A fitted model's guesses (not simulated directly):

When Ag3 I1 Po3 Te1 (space group No. 160) is calculated with ML-r²SCAN, the r2SCAN Eg w/o SOC is 0.39 eV.
When C12H16O2 (space group No. 2) is calculated with ML-r²SCAN, the r2SCAN Eg w/o SOC is 3.95 eV.
When Si(HFeO3)2 (space group P-3m1) is calculated with ML-r²SCAN, the r2SCAN Eg w/o SOC is 1.78 eV.
When Rb2K2CaAs2 (space group R-3m) is calculated with ML-r²SCAN, the r2SCAN Eg w/o SOC is 0.86 eV.
We ran ML-r²SCAN on Cd1 Cl1 H8 N3 P10 S1 (space group No. 2) and found that its r2SCAN Eg w/o SOC is 2.82 eV.
We ran ML-r²SCAN on Mg2 O7 Pa2 (space group No. 147) and found that its r2SCAN Eg w/o SOC is 3.29 eV.
We ran ML-r²SCAN on Ca8 H10 O3 (space group No. 4) and found that its r2SCAN Eg w/o SOC is 3.73 eV.
We ran ML-r²SCAN on Li3 O8 Pd1 Rh3 (space group No. 166) and found that its r2SCAN Eg w/o SOC is 0.90 eV.